About these data: all values are estimated by a machine-learned model of the named method and are neither calculated nor measured. Some random noise has been added.

We consider the Li_i defect at the interface of Si (110) with an overlayer of HfMo2 (remark: an idealized interface), for which the surrogate r2SCAN meta-GGA segregation energy per dopant atom is about -1.1 eV.
Based on surrogate HSE06 hybrid DFT, the association energy for neutral pair from neutral constituents (positive = bound) for the complex formed by Ge-site Zn and Ge-site Ca in zincblende SiGe (F4̄3m, #216, atomically ordered alloy) is estimated at 1.0 eV.
System: Pt (001) on MgO (110) with a sheet density of 9.4e14 boron atoms per cm² where the two meet (remark: this method failed a lab check: a work of adhesion's change between two substrates); functional: surrogate r2SCAN+rVV10; work of separation (relaxed, with the impurity staying on whichever surface gives the lower energy): 2.9 J m⁻².
Surrogate r2SCAN+rVV10 | the Ag (001)/NbSi2 (11-21) interface with boron at 11.2 atoms per nm² (remark: this method has passed no lab check, and failed one on pairs that react) | work of separation | about 1.4 J m⁻²
Question: For a single cobalt interstitial attached to a dopant-vacancy complex of composition Bi4V in germanium, what is the interstitial detachment energy (cost of moving the added interstitial far from the cluster, all species neutral) in surrogate HSE06 hybrid DFT? Answer: about 0.8 eV.
What does surrogate r2SCAN meta-GGA give for the best-site segregation energy (interface minus semiconductor interior) of the Ti3Rh5/Si (110) heterointerface hosting a single boron atom replacing Si (remark: an idealized interface)? -0.6 eV.
